A machine-learned model estimated all of the following values to approximate the stated functional; they are not calculations or measurements. Some random noise has been added.

Turning to Pd(111) on TiN(001) with S impurities at 4.5e14 cm⁻² trapped beneath the film (remark: this method has passed no lab check, and failed one on pairs that react), the estimated r²SCAN+rVV10 work of separation (relaxed separated slabs minus the joined interface, per unit area, with the impurity on its preferred side) amounts to 1.7 J m⁻².
With the estimated r²SCAN functional, the work of separation for the interface between Cu(111) and Ti-terminated TiB₂(0001) containing 2.8e14 atoms/cm² of F (remark: not checked against measurements) works out to 2.3 J m⁻².
We report the estimated r²SCAN segregation energy (final minus initial energy as the dopant leaves the semiconductor interior for the best interface site) for interstitial Nb at the GdSi (FeB type)/Ge(110) interface (remark: an idealized interface) as about -4.16 eV.
In the estimated HSE description of the F-Co pair (Fᵢ–Co_Ge) in zincblende SiGe (an ordered alloy), the binding energy Eb for neutral defects (energy cost of separating the pair) is about 1.0 eV.
With estimated HSE, the pair binding energy (neutral pair from neutral constituents, positive means attraction) for the H_O–Bi_Hf complex in monoclinic HfO2 (P21/c, monoclinic) is 3.74 eV.
For the (Pt_i + S_Ge) complex in zinc-blende Si0.5Ge0.5 (ordered alloy structure), the complex binding energy (neutral pair from neutral constituents, > 0 is attractive) expected from estimated HSE is 1.5 eV.
Estimated binding energy for neutral pair from neutral constituents (> 0 is attractive) for Au_Ge-Cd_Si in zinc-blende SiGe (compositionally ordered alloy) (estimated HSE): 1.20 eV.
Question: For a layer of Rh(001) on a substrate of polar orthorhombic hafnia-structured HfO₂(100) with O at a dose of 4.0e14 cm^-2 sandwiched between them (remark: not checked against measurements), what is the work of separation in estimated r²SCAN? Answer: 1.64 J m⁻².
Applied to an overlayer of Pd(001) on InTaO₄(1̄11) with Cr impurities at 2.1e14 cm⁻² at the buried interface (remark: this method failed a lab check: a work of adhesion's change between two substrates), estimated r²SCAN+rVV10 gives the relaxed separation energy per unit area as about 1.27 J m⁻².
Note on an overlayer of Ba(110) on TiN(110) with H at an areal density of 10.9 nm^-2 at the buried interface (remark: this method has passed no lab check, and failed one on pairs that react): relaxed film-substrate work of separation with estimated r²SCAN+rVV10 is 2.20 J m⁻².
[estimated HSE] The binding energy (positive if they attract) (between neutral defects) for a vacancy–W defect pair (V_Si–Wᵢ) in zinc blende SiGe (ordered alloy structure) is 2.3 eV.
Our estimated HSE estimate of the Eb (neutral pair from neutral constituents, isolated defects minus complex) for a Fe-on-Ga substitution complexed with a Cr-on-Ga substitution in monoclinic Ga2O3 is about 0.9 eV.
Modelling the Ta₂Si/SiGe(100) heterointerface hosting a single O interstitial (remark: an idealized interface) with estimated r²SCAN, one finds that the segregation energy (dopant energy at the best interface site minus that inside the semiconductor) is -0.7 eV.
Estimated r²SCAN predicts the segregation energy (final minus initial energy as the dopant leaves the semiconductor interior for the best interface site) for a substitutional Bi atom sitting between the Ni₂B film and the Ge(111) surface (remark: an idealized interface) to be -0.9 eV.
Evaluating the interfacial work of separation for the interface between Rh(001) and corundum-structured Ga₂O₃(112̄0) containing Cl at a dose of 9.1e14 cm^-2 (remark: this method failed a lab check: a work of adhesion's change between two substrates) with estimated r²SCAN+rVV10 gives 0.4 J m⁻².
Our estimated r²SCAN+rVV10 estimate of the separation energy per unit area (after relaxation, impurity kept on the side that minimizes the energy) for LiNbO₃(112̄0) covered first with F at an areal density of 2.4 nm^-2 and then with Cu(111) (remark: this method failed a lab check: a work of adhesion's change between two substrates) is 1.10 J m⁻².
